Estimates, from a fitted model

ML-estimated highest phonon frequency [meV]:
HHgO4V | 230
NiS3F (C2/m, monoclinic) | 74.6
Ni3BrF9 | 74.9
O4PRu | 134
LaAl3(BO3)4 | 169
YFe0.6Cr0.4O3 (Pnma, orthorhombic) | 83.8
RbSnPO | 86.8
Tb2(Mg2Ge)3 (P-62m, hexagonal) | 34.4
CoS2PbO8 | 154
Ag0.98Na0.02SbS2 | 41.6
Co3TeS3Cl | 53.6
Sr2Fe0.74Ni0.1325Na0.1175Te0.9O6 | 94.5
Fe4Cr2O9 | 86.3
Sr4Mg2Sc2Te2O15 | 94.7
Si0.54Ge0.46 | 57.1
GeI | 27.9
FeSbSe3 | 32.7
OsB1.9Si0.1 (Pmmn, orthorhombic) | 103
EuCr3(RhO3)4 | 86.3
AlO | 88.0
Zn0.9Sn0.1S | 42.0
HgAsSe3 | 36.2
MgTeO3 (magnesium tellurite) | 93.6
Rb2Dy6S13C2 | 101
NiSbTe | 28.0
Co0.96Ta3S5.82O0.18 | 55.1
VO1.57S0.43 | 92.2
Zn3GaO6 | 90.1
PrNi0.6Ba0.4O3 (Pnma, orthorhombic) | 81.4
YHoV1.9P0.1O8 | 114
BeCr2S4 | 61.9
NaSbPdS3 | 45.1